According to ML-r2SCAN+rVV10, amorphous Hf65Pb35 oxide (remark: a learned potential made the glass) has an elastic modulus of 80 GPa.
At the ML-DFT (r2SCAN) level, amorphous Fe57Al43 oxynitride with 46% N (remark: a learned potential made the glass) shows an ε(0) of 13.6.
According to ML-r2SCAN+rVV10 with HSE06 band edges, a substitutional manganese impurity at the aluminum site (MnAl) in AgMg₂AlTe₄ in I4̄2m (remark: further charges may be stable) has an acceptor level (0/-1) above Ev of 0.70 eV.
At the ML-hybrid DFT (HSE06) level, La₂MnS₄ in P3m1 shows an optical dielectric constant of 5.81.